{"formula": "non-crystalline zirconium silicon aluminum oxynitride (Zr0.48Si0.3Al0.22O0.811N0.719)", "xc": "ML-r²SCAN+rVV10", "remark": "a learned potential made the glass", "Young's modulus [GPa]": 152}